Estimated by a model fitted to DFT

rhombohedral BiAlO3(11-20) on orthorhombic CaSnO3(100) by ML-r2SCAN+rVV10 → work of separation 2.96 J/m²
tetragonal BaNb4O6(001) on rhombohedral KHoS2(10-14) by ML-r2SCAN+rVV10 (remark: this method failed a lab check: work of separation) → work of separation 1.5 J/m²
R-3m Bi4Se3(0001) on P6/mmm ScB2(11-20) by ML-r2SCAN+rVV10 → work of separation 1.8 J/m²
tetragonal ZrS(001) on tetragonal Zr9S2(001) by ML-r2SCAN+rVV10 → work of separation 1.88 J/m²
tetragonal TaO2(100) on tetragonal CuGaSe2(103) by ML-r2SCAN+rVV10 (remark: this method failed a lab check: work of separation) → work of separation 0.82 J/m²
cubic Nb3Ge(100) on cubic CaO(100) by ML-r2SCAN+rVV10 (remark: this method failed a lab check: work of separation) → work of separation 1.35 J/m²
cubic FeCo(110) on rhombohedral LiPb(10-11) by ML-r2SCAN+rVV10 → work of separation 2.09 J/m²
cubic Mg2Ge(111) on orthorhombic KCuO2(010) by ML-r2SCAN+rVV10 → work of separation 0.83 J/m²